Surrogate-model predictions

crystal, system, theory, remark, result
β-SiC, first-neighbour pair formed by Sn on the C sublattice and Sb substituting for C, ML-HSE06, shallow levels aren't counted, "+3/+2 level, VBM-referenced 0.12 eV"
polar orthorhombic HfO2, Li in place of one Hf atom next to Ta in place of one Hf atom, estimated HSE06, shallow levels aren't counted, -7/-8 charge-state transition energy above the VBM 5.91 eV